Surrogate-model predictions

- film of Ga(010) on YPO₄(100): surrogate r²SCAN+rVV10 (remark: this method failed a lab check: a work of adhesion's change between two substrates) work of separation (WoS) 0.42 J/m2
- Ti₂C(110) [Fd-3m] with a Ho(0001) [P6₃/mmc] overlayer: surrogate r²SCAN+rVV10 work of interfacial separation 3.63 J/m2
- YGe(001) [Cmcm] with a C(0001) [P6₃/mmc] overlayer: surrogate r²SCAN+rVV10 work of interfacial separation 0.57 J/m2
- RbTmO₂(0001) [R-3m] with a Ba₂HfS₄(001) [I4/mmm] overlayer: surrogate r²SCAN+rVV10 work of interfacial separation 0.28 J/m2
- Ag₂BaGeS₄(001) [I-42m] with a Pb(100) [Fm-3m] overlayer: surrogate r²SCAN+rVV10 (remark: this method failed a lab check: work of separation) work of interfacial separation 0.53 J/m2
- YNiSb(110) [F-43m] with a ScGe(111) [Cmcm] overlayer: surrogate r²SCAN+rVV10 (remark: this method failed a lab check: work of separation) work of interfacial separation 1.95 J/m2
- Nb₆C₅(021) [C2/m] with a Zr(0001) [P6₃/mmc] overlayer: surrogate r²SCAN+rVV10 work of interfacial separation 4.66 J/m2
- CdS(11-20) [P6₃mc] with a Mo₃Si(110) [Pm-3n] overlayer: surrogate r²SCAN+rVV10 (remark: this method failed a lab check: work of separation) work of interfacial separation 2.33 J/m2
- film of Zr(0001) on Nb-terminated Nb₂AlC(0001): surrogate r²SCAN+rVV10 (remark: this method has passed no lab check, and failed one on pairs that react) work of separation (WoS) 4.56 J/m2
- TaTe₂(20-1) [C2/m] with a CuAu₃(111) [Pm-3m] overlayer: surrogate r²SCAN+rVV10 work of interfacial separation 0.85 J/m2
- NaInSe₂(10-14) [R-3m] with an AgBr(110) [Fm-3m] overlayer: surrogate r²SCAN+rVV10 work of interfacial separation 0.6 J/m2
- Te₂SO₇(010) [Pmn2₁] with a Co(100) [Fm-3m] overlayer: surrogate r²SCAN+rVV10 (remark: this method failed a lab check: work of separation) work of interfacial separation 0.43 J/m2
- Sn(100) [I4₁/amd] with a Co₂MnSi(211) [Fm-3m] overlayer: surrogate r²SCAN+rVV10 work of interfacial separation 2.29 J/m2
- ZrRu(100) [Pm-3m] with a HfRu(100) [Pm-3m] overlayer: surrogate r²SCAN+rVV10 work of interfacial separation 7.02 J/m2
- CaMg₂As₂(0001) [P-3m1] with a K(110) [Im-3m] overlayer: surrogate r²SCAN+rVV10 (remark: this method failed a lab check: work of separation) work of interfacial separation 0.34 J/m2
- Pm-3m Rb3AuO(110) on Cmce P(010): surrogate r²SCAN+rVV10 work of interfacial separation 0.37 J/m2
- Na₂Se(110) [Fm-3m] with a Cu₁₅Si₄(110) [I-43d] overlayer: surrogate r²SCAN+rVV10 (remark: this method failed a lab check: work of separation) work of interfacial separation 1.26 J/m2
- Cmcm NbB(010) on P21/c HfO2(10-1): surrogate r²SCAN+rVV10 (remark: this method failed a lab check: work of separation) work of interfacial separation 2.54 J/m2
- KMgF₃(110) [Pm-3m] with a Bi₁₂SiO₂₀(110) [I23] overlayer: surrogate r²SCAN+rVV10 work of interfacial separation 0.49 J/m2
- Fm-3m YSb(100) on I-42d CuPN2(101): surrogate r²SCAN+rVV10 (remark: this method failed a lab check: work of separation) work of interfacial separation 2.27 J/m2
- I4/mcm Ta5Si3(101) on P63/mmc Cr2AlC(0001): surrogate r²SCAN+rVV10 work of interfacial separation 5.24 J/m2
- Ge(111) [Fd-3m] with a Ti₂Se(110) [Pnnm] overlayer: surrogate r²SCAN+rVV10 (remark: this method failed a lab check: work of separation) work of interfacial separation 2.69 J/m2
- MgPSe₃(0001) [R-3] with a FeF₂(001) [P4₂/mnm] overlayer: surrogate r²SCAN+rVV10 work of interfacial separation 0.41 J/m2
- Cmcm CaPtO3(010) on R-3m RbLaO2(0001): surrogate r²SCAN+rVV10 work of interfacial separation 1.06 J/m2
- AuSn(10-10) [P6₃/mmc] with a Fe₃O₄(100) [Fd-3m] overlayer: surrogate r²SCAN+rVV10 work of interfacial separation 1.16 J/m2
- Au(001) on Mg-ended KMgF3(001) (cubic perovskite structure): surrogate r²SCAN+rVV10 (remark: this method failed a lab check: a work of adhesion's change between two substrates) work of separation (WoS) 0.52 J/m2
- Immm V3B4(110) on Fd-3m LiGa(100): surrogate r²SCAN+rVV10 work of interfacial separation 2.75 J/m2
- Hf₂Si(101) [I4/mcm] with a CoSn₂(100) [I4/mcm] overlayer: surrogate r²SCAN+rVV10 work of interfacial separation 2.52 J/m2
- P63/mmc CuS(0001) on Cmc21 Rb2Se3(110): surrogate r²SCAN+rVV10 (remark: this method failed a lab check: work of separation) work of interfacial separation 0.48 J/m2
- Hf(0001) [P6₃/mmc] with a Pa(101) [I4/mmm] overlayer: surrogate r²SCAN+rVV10 work of interfacial separation 3.59 J/m2
- Ta₂C(0001) [P-3m1] with a Nb₂B₃(010) [Cmcm] overlayer: surrogate r²SCAN+rVV10 work of interfacial separation 4.73 J/m2
- KI(110) [Fm-3m] with a Rh(100) [Fm-3m] overlayer: surrogate r²SCAN+rVV10 (remark: this method failed a lab check: work of separation) work of interfacial separation 0.84 J/m2